Estimated by a model fitted to DFT

When O on the C sublattice immediately neighbouring the F_i defect in diamond is calculated with estimated HSE06, the pair binding energy (O_C(0) + F_i(-1) → O_C–F_i(-1)) is 2.18 eV.